Estimates for ideal, clean interfaces

[estimated r²SCAN+rVV10] Mg(0001) (P63/mmc)/Ti2GaN(10-11) (P63/mmc) interface: work of separation = 1.8 J/m²
[estimated r²SCAN+rVV10] MgPd(110) (Pm-3m)/IrGe(001) (Pnma) interface: work of separation = 2.4 J/m²
[estimated r²SCAN+rVV10] Au(111) (Fm-3m)/Hf3Si2(100) (P4/mbm) interface: work of separation = 3.6 J/m²
[estimated r²SCAN+rVV10] Al(001) in contact with anti-rutile-structured Ti2N(101) (remark: this method has passed no lab check, and failed one on pairs that react): work of separation = 2.9 J/m²